CdZnSe2 (space group Cm), Zn vacancy, in the growth that favours it most by ML-r2SCAN+rVV10 with HSE06 band edges (remark: further charges may be stable) -> formation energy ΔEf with the Fermi level at the center of the bandgap 1.4 eV
Ru4AsGe3 (space group #6), (310) surface by ML-DFT (r2SCAN) -> adsorption energy E_ads of H at the r2SCAN level -0.6 eV
Zr3Co on GaN(10-10) by ML-r2SCAN with HSE06 band edges (remark: this method failed a lab check) -> ΦBn 0.7 eV
PdSe2 monolayer on a Ta(111) electrode by ML-r2SCAN+rVV10 -> unrelaxed W_sep 6.6 J m⁻²
Zn0.25Cd0.75Te/In0.4375Ga0.5625As0.5Sb0.5 on CdTe(001) by ML-HSE06 with spin–orbit coupling (remark: this method failed a lab check) -> Ev(Zn0.25Cd0.75Te) - Ev(In0.4375Ga0.5625As0.5Sb0.5) -0.6 eV
CsAuI2Cl2 (space group #14), neutral chlorine vacancy (V_{Cl}), Cl-rich by ML-r2SCAN+rVV10 -> E_f 1.7 eV
indium thallium arsenide (In3TlAs4) (space group #215), thallium interstitial migration, ion charge: 3, path: the easiest by ML-HSE06 on a learned potential's paths -> migration barrier Em 0.7 eV
NpP2IO8 (space group #2) by ML-DFT (r2SCAN) -> estimated electronic band gap 0.6 eV
monolayer SnO on W(111) by ML-r2SCAN+rVV10 with HSE06 band edges (remark: this method failed a lab check) -> ΦBn 1.9 eV
P4/nmm LaOF(100) on F-43m CdS(110) by ML-r2SCAN+rVV10 with HSE06 band edges -> Ev(LaOF) - Ev(CdS) -1.5 eV
Ga0.3125Al0.6875As0.6875P0.3125/CdS heterojunction, strained to InP (110) by ML-HSE06 with spin–orbit coupling (remark: this method failed a lab check) -> Ec(CdS) - Ec(Ga0.3125Al0.6875As0.6875P0.3125) -0.7 eV
strontium lanthanum oxide (SrLa2O4) (space group #62) by ML-r2SCAN, quasi-harmonic to first order -> r²SCAN orientation-averaged coefficient of linear thermal expansion at room temperature 13 ppm/K